Surrogate-model predictions

Within estimated HSE06, the Ge_C-Pt_Si pair in 4H-SiC is found to have a stabilization energy of the pair in Ge_C(0) + Pt_Si(-3) → Ge_C–Pt_Si(-3) of 0.45 eV.
Migration of interstitial Cr in WS2 (P63/mmc) (bulk 2H, charge +2) was studied in ML-r2SCAN, where its energy barrier for diffusion (excluding formation) equals 0.98 eV.
Zr(i) with charge 0 in WSe2 (bulk 2H) was studied in estimated HSE06, where its kinetic barrier to long-range diffusion equals 1.78 eV.
Within ML-estimated HSE06, Fe substituting for Al next to interstitial Na in wurtzite AlN is found to have a binding energy (positive if they attract) (Fe_Al(-1) + Na_i(+1) → Fe_Al–Na_i(0)) of 1.03 eV.
Cu at a site normally held by Ga as a nearest neighbour of Al substituting for Ga in zinc-blende GaAs was studied in surrogate HSE06, where its binding energy (attraction positive) for Al_Ga(0) + Cu_Ga(0) → Al_Ga–Cu_Ga(0) equals 0 eV.
The La_Zr-Co_i complex in ZrSiO4 (I41/amd) was studied in surrogate HSE06 (remark: shallow levels aren't counted), where its transition level for +2/+1 relative to the VBM equals 1.22 eV.
The C-on-Ge substitution paired with the Sb-on-Ge substitution at nearest-neighbour distance in diamond-cubic Ge (Fd-3m) was studied in ML-HSE06, where its energy lowering upon pairing, C_Ge(0) + Sb_Ge(+1) + e⁻ → C_Ge–Sb_Ge(0) equals 0.06 eV.
Within estimated HSE06, F at an interstitial site as a nearest neighbour of the Mn interstitial in α-Al2O3 is found to have a binding energy with pair and constituents neutral of 4.48 eV.
Within ML-predicted HSE06, nitrogen replacing an oxygen atom paired with sulfur on the oxygen site in bixbyite In2O3 (remark: shallow levels aren't counted) is found to have a transition level above valence band (+1/-1) of 2.43 eV.
The Si_Hf-Te_O pair in HfZrO4 (Pc) (an ordered alloy) was studied in ML-predicted HSE06 (remark: shallow levels aren't counted), where its +2/0 ionization level above the VBM equals 2.16 eV.
Iron on the lanthanum site beside a C_O substitution in hexagonal La2O3 (P-3m1) was studied in estimated HSE06, where its pair binding energy (C_O(-2) + Fe_La(-2) → C_O–Fe_La(-4)) equals 0.18 eV.
An extra Cu atom between lattice sites next to an extra Li atom between lattice sites in silicon was studied in ML-HSE06, where its binding energy of the pair in charge state 0 equals 0.41 eV.
Interstitially diffusing In carrying total charge +3 in CaF2 (Fm-3m) (fluorite-type) was studied in ML-estimated r2SCAN, where its diffusion barrier equals 2.36 eV.
Within ML-predicted HSE06, N on the C sublattice and an extra Co atom between lattice sites side by side in diamond (C) (remark: shallow levels aren't counted) is found to have a ε(+2/+1) above the valence band maximum of 1.04 eV.
A single P atom replacing Zn next to substitutional Hf on the Zn site in zinc-blende ZnS was studied in estimated HSE06, where its binding energy (Fermi level at the valence band's top) equals -0.59 eV.
Within ML-predicted HSE06, Te on interstitial sites, q = 0 in ZnO (wurtzite) is found to have a long-range migration barrier of 0.76 eV.
Mg(Ta) diffusing via V(Ta) in TaC (rock-salt) was studied in surrogate r2SCAN, where its hopping barrier for long-range diffusion equals 4.5 eV.
The nearest-neighbour configuration of the W-on-Zn substitution and Nb on the In sublattice in InGaZnO4 (P2/m) (an ordered alloy) was studied in estimated HSE06, where its pair binding energy for a Fermi level at the conduction band's bottom equals -0.22 eV.
Interstitial H next to interstitial vanadium (V, which isn't a vacancy) in ceria (CeO2) (Fm-3m) was studied in estimated DFT-HSE06, where its complex binding energy (H_i (q = +1) + vanadium_i (q = +1) → (H_i–vanadium_i) (q = +2), energy cost of separating the pair) equals 0.36 eV.
Within ML-estimated HSE06, the nearest-neighbour configuration of a single Be interstitial and a vacancy on the O sublattice in alpha-quartz SiO2 (P3221) (remark: shallow levels aren't counted) is found to have a transition level above valence band (+1/0) of 5.74 eV.
Within ML-predicted HSE06, substitutional S on the O site with a single F atom replacing O as its nearest neighbour in monoclinic ZrO2 is found to have a binding energy (positive if they attract) (between neutral defects) of 0.32 eV.
Within estimated HSE06, nickel on the hafnium site beside a fluorine atom occupying an oxygen site in monoclinic HfO2 is found to have a binding energy at E_F = mid-gap of 1 eV.
Within surrogate HSE06, Be on Mg's site next to C on O's site in periclase (MgO) (remark: shallow levels aren't counted) is found to have a transition level above valence band (+6/+4) of 0.63 eV.
The Al_Ge-Zn_Ge complex in rutile GeO2 was studied in estimated HSE06, where its binding energy evaluated at the conduction band's bottom equals -0.76 eV.
Cl on O's site next to interstitial Ni in cuprite Cu2O was studied in surrogate HSE06, where its association energy for Cl_O(+1) + Ni_i(0) → Cl_O–Ni_i(+1) equals 0.26 eV.
A complex of K on the Ga site and interstitial Cl in β-Ga2O3 was studied in ML-estimated HSE06, where its binding energy with the Fermi level at mid-gap equals 1.57 eV.
Within surrogate HSE06, a complex of a single N atom replacing O and La at a site normally held by Si at nearest-neighbour separation in Si2N2O (Cmc21) (remark: shallow levels aren't counted) is found to have a -1/-2 charge-state transition energy above the VBM of 3.56 eV.
Within ML-HSE06, F on P's site next to S on P's site in zinc-blende InP is found to have a E_B (neutral) of 0.5 eV.
Within ML-HSE06, Se at an O site paired with an extra, interstitial Co atom in rutile TiO2 is found to have a reaction energy gain for Se_O(0) + Co_i(+2) → Se_O–Co_i(+2) of 0.15 eV.
Within ML-HSE06, the C_N-P_B complex in c-BN is found to have a binding energy for all-neutral constituents of 4.91 eV.
The 1NN complex of interstitial Li with the Sr_La substitutional defect in rhombohedral LaAlO3 was studied in ML-predicted HSE06, where its defect-pair binding energy for Sr_La(+1) + Li_i(+1) → Sr_La–Li_i(+2) equals 0.02 eV.
Within ML-predicted r2SCAN, the interstitial Co atom in the +2 charge state in zinc-blende AlAs is found to have a migration enthalpy of 0.68 eV.